Formula; Theory; Specific mass [g cm⁻³]
a-Si₃Te₂Se₅; an ML model of a learned potential; 3.45
amorphous gallium-silicon-selenium (36 at.% Ga, 14 at.% Si and 50 at.% Se); an ML model of a learned potential; 4.26